Properties predicted by machine learning for real and hypothetical materials (not simulated directly).

[ML-r²SCAN] film of Mo₃V on a-SiO₂ (remark: a learned potential made the glass; this method failed a lab check): metal gate effective work function = 3.99 eV
[ML-r²SCAN] film of V₃Hf on a-HfO₂, with 2 O/nm² at the interface (remark: a learned potential made the glass; this method failed a lab check): metal gate effective work function = 3.62 eV